Formula & Space group & Case & Theory & Remark & Result \\
\hline
orthorhombic CsS3YZn & Cmcm, No. 63 & Zn-on-Y antisite & ML-r²SCAN+rVV10 with HSE06 band edges & further charges may be stable & transition level above valence band (0/-1) 1.02 eV \\
amorphous La37.2Si2Hf1.6O50.8N8.3 & - & - & ML-r²SCAN+rVV10 & a learned potential made the glass & formation energy -3.31 eV/atom \\